Learned estimates of DFT results for real and hypothetical materials (not first-principles results):

With ML-r2SCAN+rVV10, we obtain for a dilute Zr solute in Rh (R-3m) a heat of solution from its element of -2.16 eV.
With ML-r²SCAN, we obtain for a dilute Ti impurity in silver a heat of solution from its element of 0.60 eV.
Calculations on a dilute Ta impurity in platinum (No. 141) with ML-r²SCAN yield a heat of solution from its element of -3.85 eV.
Calculations on a dilute Dy impurity in molybdenum (No. 217) with ML-r²SCAN yield a heat of solution from its element of 1.53 eV.